These calculated values have been blurred a little, so none is exact.

Our approximate DFT (r2SCAN) estimate of the metastable (4+/5+) thermodynamic transition level above the valence band edge for C on O's site next to La on Hf's site in HfZrO4 (Pc, an ordered alloy) (remark: the host may rearrange around C_O–La_Hf(+5); C_O–La_Hf(+5) may not be converged) is 2.98 eV.
Note that the approximate hybrid DFT (HSE06) metastable (5+/6+) thermodynamic transition level above the valence band edge for S on O's site next to W on Hf's site in monoclinic HfO2 (P21/c) (remark: S_O–W_Hf(+6) may not be converged; the host may rearrange around S_O–W_Hf(+6); a level of S_O–W_Hf may be missing) is 1.68 eV.
At the approximate r2SCAN+rVV10 with HSE06 band edges level, the band offset CBM(ZrO2) − CBM(HfO2) for polar orthorhombic zirconia(100)/hafnium oxide (010) (Pbca) is about -0.20 eV.
If you need the energy of vacancy formation for Ru migration by the vacancy mechanism in Au (Fm-3m, fcc, on Au's site, paired with a vacancy of Au), approximate DFT (r2SCAN) gives about 0.2 eV.
Q: What is the approximate r2SCAN (VASP, unrelaxed) segregation energy ΔE_seg vs. bulk for Ga-doped a-Ti0.33(Si,Ge)0.67/Si0.5Ge0.5 contact sample 2 (dopant on Si site 1, plane 4, coordination: 1 Ge + 3 Si)? A: about -0.1 eV.
For antimony diffusing interstitially in zinc telluride (singly negative) (remark: The final single points moved r2SCAN's barrier by +0.14 eV, so it depends on the k-points, or on which electronic state a run finds), the migration barrier for 3D diffusion expected from approximate hybrid DFT (HSE06) is 0.19 eV.
Method: approximate r2SCAN+rVV10 with HSE06 band edges; property: band offset VBM(LaAlO3) − VBM(CdS); structure: cubic lanthanum aluminate (110)/cubic cadmium sulfide (110); value: about -1.4 eV.
With exchange and correlation described by approximate DFT (r2SCAN), the minimum energy found with respect to the nearest pair for charge +3 and defect–defect distance 3.61 Å for a defect pair of niobium replacing zirconium and an oxygen vacancy defect in monoclinic zirconium dioxide (P21/c) is about -0.11 eV.
The predicted band offset CBM(InAs) − CBM(GaSb) for the interface of InAs on GaSb(001), using approximate DFT (r2SCAN), is -0.9 eV.
Turning to a defect pair of cadmium replacing gallium and sulfur replacing phosphorus in gallium(III) phosphide, the approximate hybrid DFT (HSE06) binding energy of the complex for neutral defects (> 0 is attractive) amounts to 2.7 eV.
Result for a defect pair of yttrium replacing aluminum and zirconium replacing aluminum in corundum (aluminum oxide), approximate DFT (r2SCAN) level, minimum energy found with respect to the nearest pair for charge +1 and defect–defect distance 3.85 Å: about 0.5 eV.
If you need the segregation energy from bulk Si for interfacial Cl_i in Si0.5Ge0.5/Si(001) (impurity sheet density 0.84×10¹⁴ cm⁻²) (remark: the alloy is an ordered stand-in), approximate DFT (r2SCAN) gives -0.2 eV.
As for Fe migration by the interstitial mechanism in GaAs (F-43m, zinc-blende, charge +1, unpaired electrons: 3) (remark: The search reached its limit of time before it had tried every likely hop, so a lower path is likelier than usual), the migration barrier for 3D diffusion with approximate hybrid DFT (HSE06) comes out at about 0.45 eV.
The approximate HSE06 + SOC value of the electron SBH shift for As for Si in the film (site 1, with 4 Ti and 3 Ge as neighbours) at a contact of amorphous Ti0.62(Si,Ge)0.38 on Si0.5Ge0.5, sample 3 is 0.05 eV.
We consider a defect pair of chlorine replacing selenium and chlorine replacing selenium in zinc(II) selenide, for which the approximate DFT (r2SCAN) metastable (1+/2+) thermodynamic transition level above the valence band edge is about 2.53 eV.
